Compound  Method  Remark  W_sep [J/m^2]
P-4m2 CdZnTe2(100) [zincblende (110)] on P63/mmc LiNbO2(0001)  ML-r²SCAN+rVV10  this method failed a lab check  0.48